| formula | functional | remark | work of separation [J/m²] |
|---|---|---|---|
| CuZn (110)/orthorhombic perovskite-type CaSnO3 (001) interface | ML-r²SCAN+rVV10 | this method failed a lab check | 1.43 |
| Cd (0001)/TaN (110) (rock salt type) interface | ML-r²SCAN+rVV10 | this method failed a lab check | 2.14 |